Estimates, from a fitted model

Columns: ML-estimated elastic constant C12 [GPa]; ML-estimated characteristic Debye temperature [kelvin]
Yb₀.₇Ga₀.₃AsO₄ | 39.3 400
Ba2 Sn1 | 14.7 140
Zn₀.₇₄Fe₀.₁₈Mg₀.₀₆₄Mn₀.₀₁₆Al₂O₄ | 171 740
Cu₀.₉₉Au₀.₀₁ | 123 340
Fe2.98Sn0.4Ga0.6 | 101 350
Dy2Zr2O7 | 105 520
Rb3CdBr5 | 7.9 130
Dy6 Fe4 O27 Si6 | 100 560
Mo3Sb5.35As1.65 | 82 310
P15 Sn4 [I4̄3d] | 29.6 310
Mo1 Ti1 V1 | 137 380
Co1 Cr1 Ru1 | 163 470
La3 Na5 O9 Pd1 | 58 380
potassium germyl | 8.5 240
Al1 Cu2 Fe1 Nb1 W5 | 161 350
Cd0.99Zn0.01 | 39.6 210
Na4 O7 Sn1 Yb2 | 46.4 430
Cd1 Cu2 [Fm3̄m] | 96 260
C3 Co2 Mo2 | 193 570
KN | 14.2 260
ZrMo₀.₄W₁.₆O₈ | 70 330
H4 Li1 Nd1 | 22.0 480
Al₀.₇₂Si₀.₀₈Co₆.₃₂W₀.₈₈ | 170 450
Ti0.26V0.74 [Im-3m] | 112 340